Estimates for ideal, clean interfaces

According to ML-predicted r2SCAN+rVV10, a hexagonal vanadium diboride (10-12)/orthorhombic zinc monoantimonide (001) stack (remark: this method failed a lab check: work of separation) has a work of separation of 2.14 J m-2. At the ML-predicted r2SCAN+rVV10 level, a fluorite-type PtIn2(111)/orthorhombic SrSn(010) stack shows a work of separation of 1.02 J m-2. At the ML-predicted r2SCAN+rVV10 level, a hexagonal tantalum diboride (10-11)/tetragonal silver indium sulfide (101) stack (remark: this method failed a lab check: work of separation) shows a work of separation of 1.13 J m-2. According to ML-predicted r2SCAN+rVV10, an orthorhombic red lead (110)/orthorhombic strontium zinc oxide (001) stack has a work of separation of 0.92 J m-2. At the ML-predicted r2SCAN+rVV10 level, a hexagonal tantalum disulfide (0001)/B1 magnesium oxide (100) stack (remark: this method failed a lab check: work of separation) shows a work of separation of 0.68 J m-2. At the ML-predicted r2SCAN+rVV10 level, the calcium hexaboride-type lanthanum hexaboride (111)/CuPd(110) interface (remark: this method has passed no lab check, and failed one on pairs that react) shows a work of separation of 2.36 J m-2. At the ML-predicted r2SCAN+rVV10 level, a monoclinic barium bismuthate (010)/orthorhombic silver selenate (011) stack shows a work of separation of 0.97 J m-2. At the ML-predicted r2SCAN+rVV10 level, a tetragonal niobium phosphide (101)/B2 PrHg(100) stack shows a work of separation of 3.19 J m-2. At the ML-predicted r2SCAN+rVV10 level, Cmcm ScSi(001) on P63/mmc Re(0001) shows a work of separation of 3.55 J m-2. At the ML-predicted r2SCAN+rVV10 level, a B35 CoSn(20-21)/orthorhombic zirconium monosilicide (001) stack shows a work of separation of 2.74 J m-2. At the ML-predicted r2SCAN+rVV10 level, a hexagonal hafnium(0001)/cubic lutetium monosulfide (100) stack shows a work of separation of 2.22 J m-2. At the ML-predicted r2SCAN+rVV10 level, a half-Heusler YNiSb(100)/cubic zinc telluride (110) stack shows a work of separation of 0.94 J m-2. According to ML-predicted r2SCAN+rVV10, a hexagonal NbAu2(10-10)/trigonal tellurium(10-10) stack (remark: this method failed a lab check: work of separation) has a work of separation of 2.81 J m-2. According to ML-predicted r2SCAN+rVV10, a monoclinic zinc metavanadate (001)/titanium dioxide (100) [P4_2/mnm] stack has a work of separation of 0.74 J m-2. According to ML-predicted r2SCAN+rVV10, Pmmn RuB2(001) on Pm-3m ZrRh3(111) has a work of separation of 4.44 J m-2. According to ML-predicted r2SCAN+rVV10, P6/mmm YB2(11-20) on C2/m TaAs2(20-1) has a work of separation of 2.26 J m-2. According to ML-predicted r2SCAN+rVV10, a rhombohedral Pd20Te7(01-12)/orthorhombic cobalt monoboride (210) stack has a work of separation of 2.63 J m-2. According to ML-predicted r2SCAN+rVV10, an orthorhombic lanthanum rhodate (110)/α-Li2O(111) stack has a work of separation of 1.07 J m-2. According to ML-predicted r2SCAN+rVV10, Im-3m V(100) on F-43m BeTe(100) (remark: this method failed a lab check: work of separation) has a work of separation of 2.25 J m-2. According to ML-predicted r2SCAN+rVV10, the trigonal boria-type boron oxide (01−11)/magnesium(0001) interface (remark: this method failed a lab check: a work of adhesion's change between two substrates) has a work of separation of 0.32 J m-2. At the ML-predicted r2SCAN+rVV10 level, a face-centered cubic rhodium(110)/body-centered cubic sodium(110) stack shows a work of separation of 1.85 J m-2. At the ML-predicted r2SCAN+rVV10 level, a face-centered cubic platinum(110)/hexagonal Ti3Se4(10-10) stack shows a work of separation of 2.84 J m-2. At the ML-predicted r2SCAN+rVV10 level, the V-terminated cubic perovskite-type SrVO3(001)/Pt3Sn(111) interface (remark: this method has passed no lab check, and failed one on pairs that react) shows a work of separation of 1.2 J m-2. At the ML-predicted r2SCAN+rVV10 level, an orthorhombic titanium digermanide (111)/tetragonal Nb3B2(100) stack shows a work of separation of 3.79 J m-2.